ML-r2SCAN+rVV10 gives Pt3Sn(111) on Ta-ended Ta2N(0001) (ε-Fe2N structure) (remark: this method failed a lab check) a W_sep of 5.1 J/m2.
ML-r2SCAN+rVV10 gives In(101) on Zr-ended SrZrO3(101) (orthorhombic perovskite structure) (remark: this method failed a lab check) a W_sep of 0.7 J/m2.
ML-r2SCAN+rVV10 gives Pt(001) on a Ti2N(110) substrate (remark: this method failed a lab check) a W_sep of 5.0 J/m2.
ML-r2SCAN+rVV10 gives Ru(0001) on a PtSi(011) substrate (remark: this method failed a lab check) a W_sep of 3.7 J/m2.